Compound & Symmetry & Method & Smallest vertical gap relative to the band gap Eg, both from DD-r2SCANH [eV] \\
\hline
ordered Cd0.2Mg0.8Te & #156 & ML-DD-r²SCANH with spin-orbit coupling & 0.002 \\
SrNi2O3 & #164 & ML-DD-r²SCANH with spin-orbit coupling & 0.105 \\
PbZn3S4 & #121 & ML-DD-r²SCANH with spin-orbit coupling & 0.123 \\
Li2MgGeC2 & #122 & ML-DD-r²SCANH with spin-orbit coupling & 0.022 \\
KZn4InGa4Se6S6 & P1 & ML-DD-r²SCANH with spin-orbit coupling & 0.000 \\
HfGe2O6 & C2/c & ML-DD-r²SCANH with spin-orbit coupling & 0.018 \\
BaSrSb2O7 & #11 & ML-DD-r²SCANH with spin-orbit coupling & 0.098 \\
LiSnBS4 & #82 & ML-DD-r²SCANH with spin-orbit coupling & 0.179 \\
Li3Sb2Mo2RuO15 & #14 & ML-DD-r²SCANH with spin-orbit coupling & 0.032 \\
Rb3GaTe3 & #136 & ML-DD-r²SCANH with spin-orbit coupling & 0.023 \\
ordered Mg0.75Cd0.25Te & #121 & ML-DD-r²SCANH with spin-orbit coupling & 0.000 \\
trizinc diantimonide (Zn3Sb2) & #164 & ML-DD-r²SCANH with spin-orbit coupling & 0.470 \\
Ba9MgZr4V2O23 & #1 & ML-DD-r²SCANH with spin-orbit coupling & 0.017 \\
TlAgMgCdS4 & I-4 & ML-DD-r²SCANH with spin-orbit coupling & 0.002 \\
BiP2NO5 & #107 & ML-DD-r²SCANH with spin-orbit coupling & 0.210 \\
Ca4MgS5 & I4/m & ML-DD-r²SCANH with spin-orbit coupling & 0.381 \\
strontium zincate (SrZnO2) & #152 & ML-DD-r²SCANH with spin-orbit coupling & 0.008 \\
Ca3SnSe4 & #166 & ML-DD-r²SCANH with spin-orbit coupling & 0.014 \\
Hg4O3(OH)2 & P1 & ML-DD-r²SCANH with spin-orbit coupling & 0.149 \\
BaCuGeTe3 & Pc & ML-DD-r²SCANH with spin-orbit coupling & 0.113 \\
SrLi3Ca2P3 & Pnma & ML-DD-r²SCANH with spin-orbit coupling & 0.004 \\
K2AgAlP2 & #64 & ML-DD-r²SCANH with spin-orbit coupling & 0.024 \\
Bi2ZrO5 & P21/c & ML-DD-r²SCANH with spin-orbit coupling & 0.073 \\
BaAgYTe3 & C2/m & ML-DD-r²SCANH with spin-orbit coupling & 0.100 \\